Crystal; Theory; Valence band lineup (ZnSe measured from LaTaO4) [eV]
F-43m ZnSe(110) on P21/c LaTaO4(001), fit 2; ML-r2SCAN+rVV10 with HSE06 band edges; 2.36